## MgPt2Ga [I4/mmm]
ML-r2SCAN meta-GGA results
plasma frequency ω_p: 7.17 eV

## La2Rh3GaGe4 [P-4m2]
ML-r2SCAN meta-GGA results
plasma frequency ω_p: 4.17 eV

## MgNb5WN5 [P4/nmm]
ML-r2SCAN, from the Fermi surface results
mean intraband plasma frequency: 4.60 eV

## Ni3Al4 [C2/m]
ML-r2SCAN meta-GGA results
plasma frequency ω_p: 5.25 eV

## LaAu3Zn5 [P2_1/m]
ML-r2SCAN meta-GGA results
plasma frequency ω_p: 4.36 eV

## KTl2ReBr8 [P-3m1]
ML-r2SCAN+rVV10 results
plasma frequency ω_p: 0.84 eV

## Ti2RhAu6 [C2/m]
ML-r2SCAN meta-GGA results
plasma frequency ω_p: 2.90 eV

## Ni3S4 [Fd-3m]
ML-r2SCAN meta-GGA results
Drude plasma frequency calculated with r2SCAN: 2.87 eV

## Y15CuNi3Sb10Au [R-3]
ML-r2SCAN meta-GGA results
plasma frequency ω_p: 1.67 eV

## In3Cu7Pt6Rh2 [P6mm]
ML-r2SCAN meta-GGA results
plasma frequency ω_p: 3.78 eV

## Sr3Y2O7 [I4/mmm]
ML-r2SCAN meta-GGA results
plasma frequency ω_p: 1.82 eV

## La2Pd4GeAs3 [P-4m2]
ML-r2SCAN meta-GGA results
plasma frequency ω_p: 3.81 eV

## Zn3Ga5Fe2Co2Ni8 [Fm-3m]
ML-r2SCAN meta-GGA results
plasma frequency ω_p: 4.21 eV

## Nb3Mo3AlSi [R3]
ML-r2SCAN meta-GGA results
plasma frequency ω_p: 2.50 eV

## SrNi2Mg2 [C2]
ML-r2SCAN meta-GGA results
plasma frequency ω_p: 3.37 eV

## Sc4Sb3PdSe5S [P2_1/m]
ML-r2SCAN+rVV10 results
plasma frequency ω_p: 3.23 eV